compound  space group  method  predicted band gap [eV]
V2Ag2Te2MoWO16  P2_1/c  ML-HSE06 hybrid DFT  3.34